Estimated by a model fitted to DFT

Be on Hf's site next to Lu on Hf's site in HfO2 (space group Pca21) was studied in ML-predicted HSE06 (remark: shallow levels aren't counted), where its (-1/0) acceptor level above the valence band equals 1.07 eV.

Within ML-estimated HSE06, a Sc substitutional on Si paired with a Li interstitial (Sc$_\text{Si}$–Li$_\text{i}$) in 4H-SiC is found to have a pairing energy for Sc$_\text{Si}^{0}$ + Li$_\text{i}^{+1}$ -> (Sc$_\text{Si}$-Li$_\text{i}$)$^{+1}$ (> 0 is attractive) of 0.65 eV.

Within ML-estimated HSE06, S on O's site next to Zr on O's site in HfZrO4 (space group Pc) (an ordered alloy) (remark: shallow levels aren't counted) is found to have a (-4/-3) transition level above the valence band of 5.54 eV.

Within ML-r²SCAN, Cd migration by the interstitial mechanism in Al2O3 (space group R-3c) (corundum, charge +2) is found to have a migration barrier of 2.23 eV.

Within surrogate HSE06, a Cu interstitial paired with a H interstitial (Cu$_\text{i}$–H$_\text{i}$) in diamond cubic Si is found to have a pairing energy for neutral pair from neutral constituents (> 0 is attractive) of 1.68 eV.